Approximate values from a learned model.

Crystal, Space group, Theory, Volume [Å³ per atom]
La2IrCa, P21/m, ML-DFT (r2SCAN), 33.3
Na2SiHf3, Cm, ML-DFT (r2SCAN), 23.4
BiCe3CS7, P6_3, ML-DFT (r2SCAN), 24.1
Zr2AsS, R-3m, ML-r²SCAN+rVV10, 19.2